ML-r²SCAN+U gives rhombohedral UNa₆O₆ (space group R3̄, no. 148) an orientation-averaged linear expansion coefficient α(300 K) of 20.0 ppm/°C.

ML-HSE06 predicts that AgGdCu2F8 (space group I422) has an estimated band gap of 3.54 eV.